Q: What does ML-r2SCAN meta-GGA give for Sc3Cu(001) (#129)?
A: The vacuum work function is 3.53 eV.